Surrogate-model predictions for real and hypothetical materials

[ML-r2SCAN+rVV10] AuBiBaSSe₂ [Cmcm]: hole mass = 0.87 m_e
[ML-r²SCAN] AlGa3SO2F6 [Pnma]: hole mass = 4.1 m_e
[ML-r2SCAN+rVV10] C₂₆H₃₆N₂O₁₀Am [C2]: hole mass = 20.3 m_e
[ML-r2SCAN+rVV10] C8H9PO9Zn [P-1]: hole mass = 8.1 m_e
[ML-r2SCAN+rVV10] sodium thallium tin bromide (NaTl₂SnBr₅) [Cmc2₁]: hole mass = 1.12 m_e
[ML-r2SCAN+rVV10] C₁₃H₁₁ClN₂OPt [P-1]: hole mass = 9.1 m_e
[ML-r²SCAN] Tb4Cd2Cu2S9 [Ama2]: hole mass = 1.43 m_e
[ML-r2SCAN+rVV10] GaRb₄SbCl₁₂ [P4/mmm]: hole mass = 2.24 m_e
[ML-r2SCAN+U] CaMn₅P₆O₂₄ [R3]: hole mass = 6.3 m_e
[ML-r²SCAN] Nd₃AsSe₃ [Pnma]: hole mass = 0.65 m_e
[ML-r2SCAN+rVV10] potassium yttrium uranium sulfide (K₂Y₂US₆) [C2/m]: hole mass = 20.5 m_e
[ML-r2SCAN+U] V₅Ti₆Zr₄Po₂₀ [P312]: hole mass = 2.23 m_e
[ML-r²SCAN] Ti₃Hf₂GeO₁₂ [Cmm2]: hole mass = 2.10 m_e
[ML-r2SCAN+U] Co2O(CO3)2 [C2]: hole mass = 10.1 m_e
[ML-r2SCAN+U+rVV10] CrPH₃F₃ [Aem2]: hole mass = 2.76 m_e
[ML-r2SCAN+rVV10] Bi₄Te₃Se₃ [R3m]: hole mass = 0.40 m_e
[ML-r2SCAN+U] TlNiF₄·H₂O [C2/c]: hole mass = 5.0 m_e
[ML-r²SCAN] NaGaS₂O₈ [C2/m]: hole mass = 2.60 m_e
[ML-r²SCAN] BaRb₂As₄O₁₂ [I-4]: hole mass = 16.9 m_e
[ML-r2SCAN+rVV10] calcium gallium aluminum telluride (Ca₂GaAlTe₅) [Cmc2₁]: hole mass = 0.81 m_e
[ML-r²SCAN] RbOH·H₂O [Cmc2₁]: hole mass = 9.5 m_e
[ML-r²SCAN] NaMgZnBeScSe5 [R3m]: hole mass = 0.81 m_e
[ML-r²SCAN] Fe₇Sm₇AsSe₇O₁₂ [P312]: hole mass = 3.8 m_e
[ML-r2SCAN+U] yttrium lutetium manganese oxide (Y₂Lu₃Mn₅O₂₀) [P-1]: hole mass = 9.6 m_e